Y3Au2Sn3 (space group Cmcm); ML-DFT (r2SCAN); formation energy -0.8 eV atom⁻¹
junction between Ge0.03125Si0.96875 and Si, strained to Ge (001); ML-HSE06 + spin-orbit coupling (remark: this method failed a lab check); ΔE_c (Si relative to Si0.96875Ge0.03125) 0.0 eV